Approximate values from a learned model for materials that may not exist (not first-principles results)

Q: What does ML-r2SCAN+rVV10 give for PaIBr6 (#12)?
A: The electron density of states mass is 12.4 m_e.

Q: What does ML-r2SCAN+rVV10 give for SrBr2 (#36)?
A: The electron density of states mass is 0.37 m_e.

Q: What does ML-r2SCAN+rVV10 give for SnBr2O6F2 (#203)?
A: The electron density of states mass is 0.95 m_e.

Q: What does ML-r2SCAN + SOC give for Ra2OTe (P4/nmm)?
A: The conduction spin splitting coefficient α is 0.0000 eV Å.